Surrogate-model predictions

{"formula": "2H-WSe2", "case": "C interstitial adjacent to Al substituting for W", "xc": "ML-HSE06", "binding energy for E_F pinned at mid-gap [eV]": 2.72}
{"formula": "monoclinic Ga2O3", "case": "C on Ga's site next to Ta on Ga's site", "xc": "ML-predicted HSE06", "binding energy (positive if they attract) (C_Ga(+1) + Ta_Ga(+1) → C_Ga–Ta_Ga(+2)) [eV]": 0.21}
{"formula": "bixbyite In2O3", "case": "Hf occupying one In site adjacent to an empty In lattice site", "xc": "ML-predicted HSE06", "binding energy associated with Hf_In(+1) + v_In(-3) → Hf_In–v_In(-2) [eV]": 1.51}
{"formula": "bulk 2H-WS2", "case": "F_i-Li_i complex", "xc": "ML-estimated HSE06", "neutral-state association energy [eV]": 2.16}
{"formula": "c-Si", "case": "nearest-neighbour configuration of one Te atom in place of a host Si atom and an interstitial Na atom", "xc": "ML-HSE06", "neutral complex dissociation energy [eV]": 0.41}
{"formula": "wurtzite ZnO", "case": "Ta on Zn's site next to interstitial H", "xc": "ML-estimated HSE06", "reaction energy gain for Ta_Zn(+1) + H_i(+1) + 2 e⁻ → Ta_Zn–H_i(0) [eV]": -0.3}
{"formula": "4H-SiC", "case": "Hf_Si-Si_i complex", "xc": "estimated HSE06", "binding energy for Hf_Si(0) + Si_i(0) → Hf_Si–Si_i(0) [eV]": 0.73}
{"formula": "wurtzite GaN", "sg": "P63mc", "case": "N_i defect as a nearest neighbour of the Sn-on-Ga substitution", "xc": "surrogate HSE06", "energy released by the reaction Sn_Ga(+1) + N_i(0) → Sn_Ga–N_i(+1) [eV]": -0.13}
{"formula": "bixbyite Sc2O3", "case": "one N atom in place of a host O atom paired with Se on the O sublattice at nearest-neighbour distance", "xc": "ML-HSE06", "binding energy for N_O(+2) + Se_O(+1) → N_O–Se_O(+3) [eV]": 1.56}
{"formula": "cubic BN", "case": "nearest-neighbor pair of an extra, interstitial N atom and a Li_i interstitial", "xc": "surrogate HSE06", "binding energy (positive if they attract) (Li_i(+1) + N_i(0) → Li_i–N_i(+1)) [eV]": 1.09}
{"formula": "diamond (C)", "case": "I substituting for C next to an In_C substitution", "xc": "ML-HSE06", "complex binding energy with E_F at the valence band's top [eV]": 2.22}
{"formula": "α-Al2O3", "case": "complex of the Sn-on-Al substitution and substitutional C on the Al site at nearest-neighbour separation", "xc": "ML-HSE06", "binding energy (positive if they attract) (C_Al(-3) + Sn_Al(-1) + e⁻ → C_Al–Sn_Al(-5)) [eV]": 1.89}
{"formula": "rutile SnO2", "case": "interstitial F next to interstitial Na", "xc": "ML-estimated HSE06", "binding energy of the pair in charge state +1 [eV]": 0.33}
{"formula": "wurtzite AlN", "sg": "P63mc", "case": "one As atom in place of a host N atom paired with one C atom in an interstitial position at nearest-neighbour distance", "xc": "estimated HSE06", "binding energy (attraction positive) for As_N(0) + C_i(-1) → As_N–C_i(-1) [eV]": 0.63}
{"formula": "HfZrO4", "sg": "Pc", "case": "S on O's site next to Y on Hf's site, an ordered alloy", "xc": "surrogate HSE06", "binding energy when E_F lies at mid-gap [eV]": 0.07}
{"formula": "zinc-blende AlAs", "sg": "F-43m", "case": "interstitial Li beside a S atom occupying an As site", "xc": "ML-estimated HSE06", "binding energy (positive if they attract) (S_As(+1) + Li_i(+1) → S_As–Li_i(+2)) [eV]": -0.49}